To the reader: each result here is what a machine-learned model estimates the named functional would give, not a calculation or measurement. Some random noise has been added.

The ML-predicted r2SCAN data give the dopant segregation energy for Ru at an interstitial site at the interface of MoSi₂ on Ge(110) (remark: an idealized interface) as -2.29 eV.
Turning to substitutional Bi in the interfacial region of ZrGe₂/Si(100) (remark: an idealized interface), the ML-predicted r2SCAN interface segregation energy (referenced to the dopant inside the semiconductor, negative if the best interface site attracts it) amounts to about -1.15 eV.
In the ML-predicted r2SCAN description of the Ni₃Ge/Si(100) heterointerface hosting Te on a host lattice site (remark: an idealized interface), the interface segregation energy (referenced to the dopant inside the semiconductor, negative if the best interface site attracts it) is -1.57 eV.
Next is the In_Si substitutional defect at the plane of contact between PdAs₂ and Si(100) (remark: an idealized interface), where ML-predicted r2SCAN puts the interface segregation energy at about -1.5 eV.
At the ML-predicted r2SCAN level, the segregation energy (negative when the best interface site is more stable than a site inside the semiconductor) for an interstitial Ru atom at the amorphous TaYO₄/Si(100) interface (remark: an idealized interface; a learned potential made the glass) is -0.9 eV.
We report the ML-predicted r2SCAN best-site segregation energy (interface minus semiconductor interior) for an extra Cr atom between lattice sites located at the Si(110)/Pb boundary (remark: an idealized interface) as -0.93 eV.
With exchange and correlation described by ML-predicted r2SCAN, the interface segregation energy (lowest-energy interface site minus semiconductor bulk site) for Mo at an interstitial site at the plane of contact between Ru and Si(110) (remark: an idealized interface) is -3.4 eV.
For a system consisting of the NiSi/Ge(111) heterointerface hosting substitutional Te on the Ge site (remark: an idealized interface), the ML-predicted r2SCAN interfacial dopant segregation energy is -2.1 eV.
At the ML-predicted r2SCAN level, the bulk-to-interface transfer energy (dopant energy at the best interface site minus that in the semiconductor) for the Pd interstitial where amorphous HfO₂ meets Ge(100) (remark: an idealized interface; a learned potential made the glass) is -0.6 eV.
Using ML-predicted r2SCAN, we find that the dopant segregation energy (best interface site relative to the semiconductor interior, negative if the interface is preferred) for a substitutional Sn atom at the interface of Pt₂Si on SiGe(100) (remark: an idealized interface) is about 0.76 eV.
Within ML-predicted r2SCAN, the interfacial segregation energy (energy at the preferred interface site, taking the semiconductor interior as zero) for an interstitial Cu atom where Pd (fcc) meets Si(100) (remark: an idealized interface) comes to -1.41 eV.
